# Surrogate-model predictions for real and hypothetical materials (not first-principles results)

Compound  Method  Remark  Effective workfunction Φ_eff [eV]
AuGa on amorphous SiO2  ML-r2SCAN  a learned potential made the glass; this method failed a lab check  4.31
HfO₂ with a Lu₃Nb overlayer  ML-r2SCAN  a learned potential made the glass; this method failed a lab check  3.30
Hf3In on amorphous ZrO2 with 7 O/nm² between them  ML-r2SCAN  a learned potential made the glass; this method failed a lab check  3.60
Al₂O₃ with a BiLa overlayer, interfacial oxygen 7 nm⁻²  ML-r2SCAN  a learned potential made the glass; this method failed a lab check  4.06
HfO₂ with a crystalline Co overlayer, interfacial oxygen 7 nm⁻²  ML-r2SCAN  a learned potential made the glass; this method failed a lab check  5.51
HfSiO₄ with a W₃Ir overlayer, interfacial oxygen 2 nm⁻²  ML-r2SCAN  a learned potential made the glass; this method failed a lab check  4.58
HfSiO₄ with a Bi₃Co overlayer, interfacial oxygen 7 nm⁻²  ML-r2SCAN  a learned potential made the glass; this method failed a lab check  4.99
ZrO₂ with an IrMg overlayer  ML-r2SCAN  a learned potential made the glass; this method failed a lab check  3.65
crystalline Si3ZrC4 on amorphous Al2O3  ML-r2SCAN  a learned potential made the glass; this method failed a lab check  3.98
crystalline Al3Pt on amorphous HfO2  ML-r2SCAN  a learned potential made the glass; this method failed a lab check  3.51
HfSiO₄ with a LuPt overlayer  ML-r2SCAN  a learned potential made the glass; this method failed a lab check  3.91
ZrO₂ with a largely disordered AuTi overlayer  ML-r2SCAN  a learned potential made the glass; this method failed a lab check  3.81
Al₂O₃ with a crystalline Mo₃ZrN₄ overlayer, interfacial oxygen 7 nm⁻²  ML-r2SCAN  a learned potential made the glass; this method failed a lab check  5.38
HfO₂ with a largely disordered HfPt overlayer  ML-r2SCAN  a learned potential made the glass; this method failed a lab check  3.62
Al₂O₃ with a LaRh overlayer  ML-r2SCAN  a learned potential made the glass; this method failed a lab check  3.40
Mg3Ti on amorphous HfO2  ML-r2SCAN  a learned potential made the glass; this method failed a lab check  3.30
Os3Ca on amorphous HfO2  ML-r2SCAN  a learned potential made the glass; this method failed a lab check  3.41
Al₂O₃ with a Sc₃Cu overlayer  ML-r2SCAN  a learned potential made the glass; this method failed a lab check  3.46
ZrO₂ with a Pd₃Ta overlayer  ML-r2SCAN  a learned potential made the glass; this method failed a lab check  4.36
HfO₂ with a crystalline Zr₃Ta overlayer  ML-r2SCAN  a learned potential made the glass; this method failed a lab check  3.60
HfO₂ with a crystalline Pt₃W overlayer  ML-r2SCAN  a learned potential made the glass; this method failed a lab check  4.82
In3Y on amorphous Al2O3  ML-r2SCAN  a learned potential made the glass; this method failed a lab check  3.72
Y3Co on amorphous HfO2  ML-r2SCAN  a learned potential made the glass; this method failed a lab check  3.28
SiO₂ with a Be₃Rh overlayer  ML-r2SCAN  a learned potential made the glass; this method failed a lab check  3.91